The following values are all machine-learning estimates of the named functional's results, rather than calculations or measurements. Some random noise has been added.

Property: work of separation after relaxation; system: an overlayer of In(101) on TiSi-terminated Mn5Si3-structured Ti5Si3(0001) with 3.5e14 N atoms per square centimetre at the buried interface (remark: not checked against measurements); surrogate r²SCAN value: 1.1 J m⁻².
As for the Ag(001)/rhombohedral MoB2-structured MoB2(10-14) interface with a sheet density of 1.0e15 Al atoms per cm² (remark: not checked against measurements), the relaxed separation work (lower of the values for leaving the impurity on the film or on the substrate) with surrogate r²SCAN comes out at 1.9 J m⁻².
The surrogate r²SCAN number for the interfacial work of separation of TiAl(101) on TaN-terminated ε-Fe2N-structured Ta2N(11-21) with Ti impurities at 8.8e14 cm⁻² trapped beneath the film (remark: not checked against measurements) is 3.5 J m⁻².
The predicted work of adhesion (energy per area to part the interface into relaxed surfaces, leaving the impurity where the energy is lower) for an overlayer of Y(0001) on rock salt-structured MgO(001) with Cl at an areal density of 11.9 nm^-2 at the buried interface (remark: this method failed a lab check: a work of adhesion's change between two substrates), using surrogate r²SCAN+rVV10, is 0.53 J m⁻².
If you need the interfacial work of separation for RuAl(110) bonded to Hf-terminated orthorhombic perovskite-structured SrHfO3(101) with Si at a coverage of 1/3 ML in between (remark: not checked against measurements), surrogate r²SCAN gives 1.6 J m⁻².
The surrogate r²SCAN+rVV10 result for the film-substrate work of separation (including relaxation, with the impurity remaining on the surface where it is more stable) of the NiAl(110)-on-fluorite-structured CoSi2(111) interface carrying N impurities at 1.1e15 cm⁻² (remark: this method has passed no lab check, and failed one on pairs that react) is 2.87 J m⁻².
For Au(111) on BaO-terminated cubic perovskite-structured BaZrO3(001) with 2.3 atoms/nm² of Cl trapped beneath the film (remark: not checked against measurements), the impurity-modified work of separation expected from surrogate r²SCAN is 0.3 J m⁻².
We consider Sn(100) on rhombohedral MoB2-structured MoB2(10-14) with N at a coverage of 1.30 ML where the two meet (remark: this method has passed no lab check, and failed one on pairs that react), for which the surrogate r²SCAN+rVV10 film-substrate work of separation (including relaxation, with the impurity remaining on the surface where it is more stable) is 1.28 J m⁻².
In surrogate r²SCAN, the relaxed separation energy per unit area associated with Pt(111) on andalusite-structured Al2SiO5(101) with F impurities at 1.1e15 cm⁻² trapped beneath the film (remark: not checked against measurements) is 1.17 J m⁻².
Note that the surrogate r²SCAN+rVV10 relaxed film-substrate work of separation for β-YF3-structured YF3(010) coated with Y(0001), with a sheet density of 8.1e14 B atoms per cm² at the boundary (remark: this method failed a lab check: a work of adhesion's change between two substrates) is 0.7 J m⁻².
With surrogate r²SCAN, the relaxed work of adhesion for Rh(001) bonded to Al2O3(0001) (corundum type) with 12.3 atoms/nm² of H in between (remark: not checked against measurements) is 0.92 J m⁻².
The work of separation after relaxation obtained with surrogate r²SCAN for Ni(111) bonded to ZrO2(001) (tetragonal zirconia type) with 7.7e14 atoms/cm² of C in between (remark: not checked against measurements) is 0.8 J m⁻².
The predicted relaxed work of adhesion for Pt(001) in contact with orthorhombic perovskite-structured NaTaO3(120) across an interface containing 0.95 ML of C (remark: not checked against measurements), using surrogate r²SCAN, is 0.34 J m⁻².
Estimated interfacial work of separation for TiN(001) in contact with TaN-terminated ε-Fe2N-structured Ta2N(11-21) across an interface containing 6.9 atoms/nm² of O (remark: this method has passed no lab check, and failed one on pairs that react) (surrogate r²SCAN+rVV10): about 1.3 J m⁻².
